Estimates for ideal, clean interfaces

According to ML-r²SCAN+rVV10, a film of monoclinic Nb6C5(11-1) on β-TeO3(01-12) (remark: this method failed a lab check: work of separation) has a work of separation of 5.68 J m-2.